Machine-learning estimates, not calculations

- wurtzite aluminum nitride (P6₃mc), As_N-Ca_Al pair: ML-predicted HSE complex binding energy (positive if bound) for neutral defects 1.04 eV
- hafnium oxide (Pca2₁), C_O-Beᵢ pair: ML-estimated HSE complex binding energy (positive if bound) for EF = Ev + Eg/2 2.07 eV
- beta-gallium oxide (C2/m), Ag_Ga-Si_Ga pair: ML-predicted HSE (remark: shallow levels aren't counted) Ec − ε(0/1−) 2.54 eV
- SiC (F-43m), Sr migration by the vacancy mechanism, 3C, on Si's site, paired with a vacancy of Si, charge 0: ML-HSE migration barrier 5.31 eV
- zinc selenide (F-43m), W diffusing interstitially, zinc-blende, +2 charge state: estimated HSE migration barrier 1.18 eV
- diamond cubic Si (Fd-3m), Lu on Si's site next to interstitial N: ML-estimated HSE complex binding energy (positive if bound) for neutral defects 1.46 eV
- alumina (R-3c), Sc diffusing interstitially, corundum, +3 charge state: ML-estimated HSE migration barrier 3.57 eV
- C (Fd-3m), Ag migration by the vacancy mechanism, diamond-cubic, on C's site, paired with a vacancy of C, charge 0: ML-HSE migration barrier 8.72 eV
- ordered Hf₀.₅Zr₀.₅O₂ (Pc), B_Hf-Sc_Hf pair, alloy in an ordered configuration: estimated HSE (remark: shallow levels aren't counted) ε(3−/4−) − Ev 5.37 eV
- germanium-I, Bi_Ge-Liᵢ pair: estimated HSE complex binding energy (positive if bound) for Bi_Ge¹⁺ + Liᵢ¹⁺ + 2 e⁻ → (Bi_Ge–Liᵢ)⁰ 0.06 eV
- ZnTe (F-43m), Fe migration by the interstitial mechanism, zinc-blende, charge +3: ML-r²SCAN migration barrier 0.8 eV
- β-silicon nitride, Si_N-Sr_Si pair: ML-estimated HSE complex binding energy (positive if bound) for neutral defects 5.07 eV
- zinc oxide (P6₃mc), Ti diffusing interstitially, wurtzite, +1 charge state: ML-estimated HSE migration barrier 1.08 eV
- CuAu-I ordered In₀.₅Ga₀.₅As, W_Ga-V_Ga pair, alloy in an ordered configuration: estimated HSE (remark: shallow levels aren't counted) ε(1+/0) − Ev 0.06 eV
- zirconium silicate (I4₁/amd), Zn diffusing interstitially, zircon-type, +2 charge state: surrogate HSE migration barrier 0.12 eV
- sinoite (disilicon dinitride oxide), V_O-Cuᵢ pair: ML-predicted HSE (remark: shallow levels aren't counted) Ec − ε(1+/0) 2.63 eV